ordered K1.5Na4.5Ge2O7 (No. 67), oxygen vacancy (V(O)), in the growth limit that most favours this defect by ML-r2SCAN with HSE06 band edges (remark: further charges may be stable) => energy of defect formation with the Fermi level at the gap centre 0.45 eV
Ag alloyed with O (T = 400 K) by ML-DFT (r2SCAN) => Gibbs free energy of grain boundary segregation -0.42 eV
Sr2MnZn3 (No. 8) by ML-DFT (r2SCAN) => plasma energy 2.76 eV
(0001)-oriented Ag3Bi3InS8 surface (No. 166) by ML-r2SCAN+D4 => WF 5.19 eV
(1 1 2)-oriented Ru2AgSb surface (No. 139) by ML-r2SCAN+rVV10 => WF 4.64 eV
a-Si30Se70 (at.%) by ML-r2SCAN with HSE06's shift (remark: a learned potential made the glass; this method failed a lab check) => predicted Tauc gap energy E_T 2.43 eV
a-Bi27Si10As19S44 (at.%) by ML-r2SCAN with HSE06's shift (remark: a learned potential made the glass; this method failed a lab check) => predicted Tauc gap energy E_T 1.26 eV
Sc12Mg5Al (No. 71) by ML-DFT (r2SCAN) => intrinsic resistivity at 300 K 125 μΩ-cm
Th2IrCu3Si4 (No. 115) by ML-DFT (PBEsol) => K_0 152 GPa
Pd(100) deposited on CdCl2(0001) by ML-r2SCAN+rVV10 with HSE06 band edges (remark: this method failed a lab check) => electron Schottky barrier 0.59 eV
PbPtGe2 (No. 71), neutral lead vacancy (V(Pb)), Pb-rich by ML-DFT (r2SCAN) => energy of formation 1.11 eV
(1 1 0)-oriented MgTiGa2 surface (No. 123) by ML-DFT (r2SCAN) => surface energy 1.23 J/m^2
a-Zr0.49Al0.27Y0.24O1.163N0.388 by ML-r2SCAN+rVV10 (remark: a learned potential made the glass) => formation energy per atom -3.07 eV atom⁻¹
CoWO3(BO3) (P-3) by ML-r2SCAN+U => ΔE_f -1.95 eV atom⁻¹
In0.125Al0.875P/Si0.46875Ge0.53125 on Ge0.875Sn0.125(001) by ML-HSE06 with spin–orbit coupling (remark: this method failed a lab check) => band offset VBM(In0.125Al0.875P) − VBM(Si0.46875Ge0.53125) -0.99 eV
NdTeF (Cmcm) by ML-hybrid DFT (HSE06) (remark: 4f levels left out) => predicted energy band gap 1.92 eV
Be2Mo3P2O13 (P21) by ML-hybrid DFT (HSE06) (remark: without LO-TO splitting) => top zone-centre optical mode 1175 cm^-1
Zr2Co contact on CdS(10-10) by ML-DFT (r2SCAN) => interfacial energy per unit area (γ_int) -1.05 J/m^2
Ba2MgSn2P3 (No. 14) by ML-r2SCAN+rVV10 => predicted energy band gap 0.19 eV
Ti3Zn6InNi3Ge (No. 166) by ML-DFT (r2SCAN) => shear modulus G 53 GPa
Be5Au contact on Si(111) by ML-r2SCAN with HSE06 band edges (remark: this method failed a lab check) => electron Schottky barrier 0.64 eV
Rb2SiO2(NH2)2 (No. 11) by ML-hybrid DFT (HSE06) => predicted energy band gap 5.09 eV
Y2FeCuC (No. 129) by ML-r2SCAN, quasi-harmonic to first order => r2SCAN-calculated average linear thermal expansivity at T = 300 K 9.2 ×10⁻⁶ K⁻¹
La6ScZn2 (C2/m) by ML-DFT (r2SCAN) => plasma energy 2.62 eV